Estimates, from a fitted model

# ML-estimated index n
BeAlGeHO5: 1.71
Sr2SeCl2O3: 1.72
Li0.06Na5.94Mg2C4SO16: 1.52
monoclinic silane (SiH4) (P21/c): 1.47
LiBe3GaSe2S3: 2.31
LiSr4Sb3O12: 1.91
Rb5TlPbCl12: 1.69
CuH4Ba2(ClO2)2: 1.73